ML estimates (not simulated directly):

amorphous 74.9ZrO2–22.6HfO2–2.6La2O3 (mol%) by ML-r²SCAN with HSE06's shift (remark: a learned potential made the glass; this method failed a lab check) → predicted Tauc-plot optical bandgap 5.14 eV
amorphous W0.76Al0.19Pb0.05O1.682N0.622 by ML-r²SCAN with HSE06's shift (remark: a learned potential made the glass; this method failed a lab check) → predicted Tauc-plot optical bandgap 3.38 eV
amorphous Ge31Te33Se36 by ML-r²SCAN with HSE06's shift (remark: a learned potential made the glass; this method failed a lab check) → predicted Tauc-plot optical bandgap 0.88 eV
amorphous Si59Te25Y16 oxide by ML-r²SCAN with HSE06's shift (remark: a learned potential made the glass; this method failed a lab check) → predicted Tauc-plot optical bandgap 4.36 eV
amorphous Nb51Ta33Ni16 oxide by ML-r²SCAN with HSE06's shift (remark: a learned potential made the glass; this method failed a lab check) → predicted Tauc-plot optical bandgap 4.23 eV
amorphous 70.7SiO2–22Al2O3–7.3SrO (mol%) by ML-r²SCAN with HSE06's shift (remark: a learned potential made the glass; this method failed a lab check) → predicted Tauc-plot optical bandgap 6.53 eV
amorphous 71.3Al2O3–13.9La2O3–14.8HfO2 (mol%) by ML-r²SCAN with HSE06's shift (remark: a learned potential made the glass; this method failed a lab check) → predicted Tauc-plot optical bandgap 6.16 eV
amorphous 57TiO2–43HfO2 (mol%) by ML-r²SCAN with HSE06's shift (remark: a learned potential made the glass; this method failed a lab check) → predicted Tauc-plot optical bandgap 4.15 eV
amorphous 57.6Al2O3–40MgO–2.4Y2O3 (mol%) by ML-r²SCAN with HSE06's shift (remark: a learned potential made the glass; this method failed a lab check) → predicted Tauc-plot optical bandgap 5.28 eV
amorphous Al54Pb21Zr14Ge11 oxide by ML-r²SCAN with HSE06's shift (remark: a learned potential made the glass; this method failed a lab check) → predicted Tauc-plot optical bandgap 4.27 eV
amorphous Ga41In25Se34 by ML-r²SCAN with HSE06's shift (remark: a learned potential made the glass; this method failed a lab check) → predicted Tauc-plot optical bandgap 0.62 eV
amorphous Sb30Ge19Se51 by ML-r²SCAN with HSE06's shift (remark: a learned potential made the glass; this method failed a lab check) → predicted Tauc-plot optical bandgap 0.93 eV